formula  space group  system  functional  remark  result
La4Ga2Si4Sn3Ge3Pt4  P-3m1  -  ML-r²SCAN  -  shear modulus 39 GPa
CaAu8  I4/mmm  Au vacancy (V_{Au}) diffusion, path: the easiest  ML-r2SCAN on a learned potential's paths  -  migration barrier 0.4 eV
Li2TiS3  P-1  -  ML-r2SCAN+rVV10  -  mean electron effective mass 1.6 m_e
melt-quenched amorphous Si7Se93 (at.%)  -  -  ML-r²SCAN  a learned potential made the glass  static dielectric constant 8
MgY2Te4  Fd-3m  (111) surface, from the bulk band edges  ML-r²SCAN  -  ionization energy 4.9 eV
amorphous Ge67Bi33 oxide  -  -  ML-r2SCAN+rVV10  a learned potential made the glass  formation energy -1.6 eV/atom
Mg2TiBi4S10  Pnma  -  ML-HSE06  -  electronic permittivity 9
melt-quenched amorphous Lu2O3–La2O3–B2O3 (71 mol% Lu2O3, 22 mol% La2O3, 7 mol% B2O3)  -  -  ML-r2SCAN+rVV10  a learned potential made the glass  Young's modulus 104 GPa
SrMoF5  C2/c  (100) surface  ML-r2SCAN+U+rVV10  -  surface energy 0.6 J/m2
AgTaO3/PbTiO3 on a (001) CaTiO3 substrate  -  -  an ML model of a dielectric-dependent hybrid + spin-orbit coupling  this method failed a lab check  hole barrier from the first layer into the second -0.5 eV
In0.6875Ga0.3125As0.375P0.625/InAs on InP(001)  -  -  ML-HSE06 + spin-orbit coupling  this method failed a lab check  hole barrier from the first layer into the second -0.3 eV
Y3Au2/β-Ga2O3(-201) metal-semiconductor junction  -  -  ML-r²SCAN  -  interface energy -5.2 J/m²
Si covered by amorphous Sc0.8Nd0.2O1.5  -  -  ML-r2SCAN with hybrid band edges  a learned potential made the glass; this method failed a lab check; 4f levels left out  electron barrier 1.7 eV
Ti2AlN  P63/mmc  (10-10) surface  ML-r²SCAN  -  adsorption energy of OH by r2SCAN -2.0 eV
BaPbZr2Se2S4  Pmn21  -  ML-HSEsol  -  electronic permittivity 9
V12NiGa3  Pmmm  -  ML-r²SCAN  -  bulk modulus 173 GPa
BiAl0.5Sc0.5O3/BiAl0.5Y0.5O3 on a (001) Sr0.5Ca0.5TiO3 substrate  -  -  an ML model of a dielectric-dependent hybrid + spin-orbit coupling  this method failed a lab check  hole barrier from the first layer into the second 0.0 eV
Cd2Sn2SbP3  C2  (22-1) face, from the bulk band edges  ML-HSE06  -  ionization energy 5.2 eV
GaAsHBr  Pmn21  (110) face, from the bulk band edges  ML-HSE06  -  ionization energy 6.2 eV
Ti4Os2O  Fd-3m  (100) face  ML-r²SCAN  -  work function 3.6 eV
GaAs/In0.4375Ga0.5625As0.3125P0.6875 on a (110) GaSb substrate  -  -  ML-HSE06 + spin-orbit coupling  this method failed a lab check  hole barrier from the first layer into the second 0.3 eV
CeO2(110) [Fm-3m]/FeAsN2(101) [I-42d] stack  -  -  ML-r2SCAN+rVV10 with HSE06 band edges  -  valence offset (film less substrate) -1.9 eV
Be4BPS4  Pmn21  (010) face  ML-r²SCAN  -  surface energy 0.6 J/m2
CdSe/In0.0625Al0.9375Sb on a (001) ZnTe substrate  -  -  ML-HSE06 + spin-orbit coupling  this method failed a lab check  electron barrier from the first layer into the second 1.3 eV
melt-quenched amorphous In2O3–SnO2–Ga2O3–ZnO (83.2 mol% In2O3, 9.3 mol% SnO2, 3.7 mol% Ga2O3, 3.7 mol% ZnO)  -  -  ML-r2SCAN+rVV10  a learned potential made the glass  formation energy -1.8 eV/atom
Zr5Te4(110) [I4/m] contact on CaTiO3(010) [Pnma]  -  -  ML-r2SCAN+rVV10 with HSE06 band edges  this method failed a lab check  electron barrier 0.2 eV
Hf-doped Ru at 500 K  -  -  ML-r²SCAN  -  free energy of segregation to grain boundaries -0.5 eV
CsScP2S6  P312  (0001) face  ML-r2SCAN+rVV10  -  surface energy 0.2 J/m2
Sc3AgAl3Ge2  P-62m  -  ML-r2SCAN, quasi-harmonic to first order  -  mean linear thermal expansion at 300 K by r2SCAN 13 10⁻⁶/K
La0.5Y0.5ScO3/AgTa0.5Nb0.5O3 on a (001) PbHfO3 substrate  -  -  an ML model of a dielectric-dependent hybrid + spin-orbit coupling  this method failed a lab check  electron barrier from the first layer into the second -2.7 eV
W2SiO6  P21  (001) face  ML-r²SCAN  -  surface energy 1.4 J/m2
I-42d CdSnAs2(110) on Fm-3m Rb2TeCl6(110)  -  -  ML-r2SCAN+rVV10 with HSE06 band edges  -  valence offset (film less substrate) 2.2 eV